# Predictions of a model fitted to DFT for known or invented materials (not calculations)

Crystal, Space group, Theory, Remark, Result
NdScGa, "P4/nmm, no. 129", ML-DFT (r2SCAN), -, bulk modulus B0 59 GPa
CuAl/AlN(101̄0) metal-semiconductor junction, -, ML-r2SCAN with HSE06 band edges, this method failed a lab check, Ec − EF at the interface 2.6 eV